The Po_{Ge} defect in Ga₂GeMgN₄ [I4̄2m] (growth conditions most conducive to defect formation) was studied in ML-r2SCAN with HSE06 band edges (remark: further charges may be stable), where its formation energy ΔE_f with the Fermi level at the center of the bandgap equals 5.0 eV.
PtIn₂(111) on cubic LaAlO₃(110) was studied in ML-r2SCAN+rVV10 with HSE06 band edges (remark: this method failed a lab check), where its n-type Schottky barrier equals 1.1 eV.
ScSe(100) with an IrO₂(100) overlayer was studied in ML-r2SCAN+rVV10 (remark: this method failed a lab check), where its work of separation W_sep equals 4.0 J m⁻².
Within ML-r2SCAN+rVV10, a-HfO₂-WO₃ (molar ratio 50:50) (remark: a learned potential made the glass) is found to have a density (d) of 6.9 g cm⁻³.
the ordered Ba₃In₀.₅Ga₁₀.₅C(110) surface [P4̄m2] was studied in ML-r²SCAN, where its WF equals 3.4 eV.
Within ML-r2SCAN+rVV10, amorphous Hf71Al29 oxynitride with 31% N (remark: a learned potential made the glass) is found to have an E_form of -2.9 eV per atom.
the As₇Ni₉(110) surface [I4/mmm] was studied in ML-r²SCAN, where its surface energy γ equals 0.7 J m⁻².
Within ML-r²SCAN, the Cu₁₆InNi₄₇(101) surface [I4/mmm] is found to have a surface energy γ of 2.2 J m⁻².